# ML estimates for possibly hypothetical materials (not calculations)

YPtTa₅ in P4/mmm, No. 123 by ML-r²SCAN → crystal binding energy relative to isolated atoms 7.22 eV atom⁻¹
Sr₃Zn₂Au₂Ge₄ in Immm, No. 71 by ML-r²SCAN → crystal binding energy relative to isolated atoms 3.39 eV atom⁻¹
Y₆SbTe₃Se₂ in C2/m, No. 12 by ML-r2SCAN+rVV10 → crystal binding energy relative to isolated atoms 5.22 eV atom⁻¹
Hf₄GaIn in Pm-3m, No. 221 by ML-r²SCAN → crystal binding energy relative to isolated atoms 5.32 eV atom⁻¹